# Machine-learning estimates for possibly hypothetical materials

Rb3Ca2PaSe6 (C2/m, #12) by ML-r²SCAN+rVV10 -> estimated Eg^SOC 1.86 eV
BaCu4N3 (P4/mmm) by ML-r²SCAN -> elastic stiffness constant C12 64 GPa
Na2BaSiS4 (P63cm), at 300 K by ML-r²SCAN -> phonon thermal conductivity for a grain size of 100 nm 0.58 W/mK
Sc3HfCu2 (P4mm, #99) by ML-r²SCAN -> energy of the lowest-lying plasmon 13.6 eV
KYSiS4 (P21) by ML-r²SCAN -> max. energy harvesting FoM 0.40 GPa
BGaAsP (R3m, #160) by ML-r²SCAN+rVV10 and r²SCAN -> maximum shear piezoelectric charge constant 1.91 pC/N
LaNbCu (P4/nmm, #129) by ML-r²SCAN -> elastic stiffness constant C12 58 GPa
GdLuO3 (Pnma, #62) by ML-r²SCAN -> maximum phonon gap width Δω_max 32 1/cm
Dy2O2S (P6_3/mmc, #194), (10-12) surface, from the bulk band edges by ML-HSE (remark: 4f levels left out) -> electron affinity (EA) 1.87 eV
Ru6PdPt6Au8 (C2/m) by ML-r²SCAN -> bare Drude plasma energy 3.89 eV
SrNiRhAs2 (I-4m2, #119) by ML-r²SCAN -> elastic stiffness constant C12 36 GPa
BaCoCrO6 (P2/m, #10) by ML-r²SCAN+U -> energy separation to the next conduction band of the same spin 0.02 eV
LaPdAlN (P4/nmm, #129) by ML-r²SCAN -> Im ε_inter at ħω = 5 eV 6.15
Ba6Sc4UMnO18 (Cmc2_1, #36) by ML-HSE -> energy advantage of parallel spin alignment over the best alternative arrangement 0 meV per magnetic atom
BaAg2MgF6 (P2_1/c, #14) by ML-r²SCAN+SOC -> r²SCAN energy gap with spin-orbit interaction 2.65 eV
CaNb2O3(VO4)2 (C2/c, #15) by ML-r²SCAN -> frequency of the highest polar LO mode 1023 1/cm
K2BeGeP8S14 (P-1, #2) by ML-r²SCAN+rVV10 and r²SCAN -> frequency ω of the strongest infrared-active mode 502 1/cm
ZrAlIr6 (P6_3/mmc, #194) by ML-r²SCAN -> ratio of absorption cross-section to particle volume for a small sphere suspended in water at wavelengths of 700 to 1350 nm 3.99 μm²/μm³
CuAu(101) coating on Sn-terminated SrSnO3(010) by ML-r²SCAN+rVV10 (remark: this method failed a lab check) -> min(W_sep, 2γ_metal) 1.44 J m-2
Ta3Co (Pm-3n), neutral Ta vacancy, Ta-rich by ML-r²SCAN -> change in total magnetic moment 0.01 μB
Zr3AlN(010) covered by ZrN(100) by ML-r²SCAN+rVV10 -> closest atomic contact across the interface 2.28 angstrom
ErCoGa (Pnma, #62) by ML-r²SCAN -> R at λ = 650 nm 53.8 %
Pd8SiSb2 (C2/m, #12) by ML-r²SCAN -> Im ε_inter at ħω = 0.75 eV 41.7
amorphous Sb23Te40S37 by ML-r²SCAN+rVV10 (remark: a learned potential made the glass) -> mean coordination number (MCN) 2.4
SrMnIrPt2 (I-4m2) by ML-r²SCAN -> elastic stiffness constant C66 60.1 GPa
La2Y2Al3 (P-62m, #189) by ML-r²SCAN -> ratio of absorption cross-section to particle volume for a small sphere suspended in water at wavelengths of 400 to 700 nm 18.0 μm²/μm³
Ba6Mg22AlAg9Rh3 (R-3m, #166) by ML-r²SCAN -> ratio of absorption cross-section to particle volume for a small sphere suspended in water at wavelengths of 400 to 700 nm 24.7 μm²/μm³
In0.4375Ga0.5625As0.25P0.75/In0.3125Al0.625Ga0.0625As heterostructure grown on In0.5Al0.5P(001) by ML-HSE06+SOC -> estimated band gap Eg of In0.4375Ga0.5625As0.25P0.75 1.66 eV
SbS2H (P2_12_12_1, #19) by ML-r²SCAN -> r²SCAN energy gap without spin-orbit interaction 2.27 eV
La4PtSbS2 (Pnnm, #58) by ML-r²SCAN+rVV10 -> worst-axis resistivity scaling figure of merit ρ0 × λ 57 ×10⁻¹⁶ Ω m²
Sr3Ca3Cu6Sb2As6 (P4/mmm) by ML-r²SCAN (remark: probably metallic, and in good metals electrons carry most of the heat) -> amorphous limit of the lattice thermal conductivity 0.678 W/mK
LiRh6In5 (C2/m, #12) by ML-r²SCAN -> largest principal plasma frequency 4.75 eV